# Approximate values from a learned model for possibly hypothetical materials (not simulated directly)

| Compound | Symmetry | Case | Functional | Result |
|---|---|---|---|---|
| HgTe2O2F10 | C2/c | - | ML-r2SCAN+rVV10 | electron effective mass 0.74 m0 |
| MoFePt<sub>6</sub> | P4/mmm, No. 123 | (110) surface | ML-r²SCAN | workfunction 5.00 eV |